{"compound": "monoclinic Ge4 P6 Sr3", "space_group": "P2_1/m", "method": "ML-r²SCAN", "shear elastic modulus [GPa]": 34.1}
{"compound": "a-Se0.48As0.26Bi0.23Sb0.03", "method": "ML-r2SCAN with HSE06's shift", "remark": "a learned potential made the glass; this method failed a lab check", "estimated optical band gap (Tauc) [eV]": 1.20}
{"compound": "LaN(100)/cubic GaN(110) interface", "method": "ML-r2SCAN+rVV10", "remark": "this method failed a lab check", "work of separation (WoS) [J/m^2]": 1.50}
{"compound": "Fe(110)/LaGaO3(120)", "method": "ML-r2SCAN+rVV10", "remark": "this method failed a lab check", "interfacial cleavage energy [J/m^2]": 1.86}
{"compound": "tetragonal Ca21 Fe4 La3 Zn4", "space_group": "I4/mmm", "method": "ML-r²SCAN", "enthalpy of formation [eV/atom]": 0.05}
{"compound": "(11-21) trigonal Cu3 Re2 Ta1 surface", "space_group": "P-3m1", "method": "ML-r2SCAN+rVV10", "E_surf [J/m^2]": 2.66}
{"compound": "triclinic As2 S3", "space_group": "P-1", "system": "oxygen replacing arsenic (O_As)", "method": "ML-HSE06", "remark": "further charges may be stable", "donor level (+/0) above Ev [eV]": 0.72}
{"compound": "AgAu2Ge2B3Zn6", "space_group": "I-42m", "method": "ML-r²SCAN", "enthalpy of formation [eV/atom]": 0.02}
{"compound": "Td-MoTe2/1L-BiOBr", "method": "ML-r2SCAN+rVV10 with HSE06 band edges", "remark": "this method failed a lab check", "Ec − EF at the interface [eV]": -0.11}
{"compound": "monoclinic Br1 K4 Np1 O10 S2", "space_group": "P2/c", "method": "ML-HSE06", "estimated bandgap [eV]": 3.64}
{"compound": "Ga2PoS4", "space_group": "I4/m", "system": "S on Po's site", "method": "ML-r2SCAN with HSE06 band edges", "remark": "further charges may be stable", "donor level (+/0) above Ev [eV]": 0.31}
{"compound": "Cu(Au) alloy at 650 K", "method": "ML-r²SCAN", "segregation free energy at grain boundaries (ΔF_seg) [eV]": -0.33}
{"compound": "monoclinic In5 Na5 Se12 Te8 Ti5", "space_group": "C2", "method": "ML-r²SCAN", "electronic dielectric constant": 7.60}
{"compound": "rhombohedral As1 Ba2 F1", "space_group": "R-3m", "method": "ML-r2SCAN+rVV10", "valence-band hole effective mass [m₀]": 2.92}
{"compound": "monoclinic Cr2 Te6 Tl3 U1", "space_group": "C2/m", "method": "ML-HSE06", "estimated bandgap [eV]": 0.00}
{"compound": "monoclinic As1 Ga1 Na1", "space_group": "C2/m", "method": "ML-r²SCAN", "electronic dielectric constant": 9.9}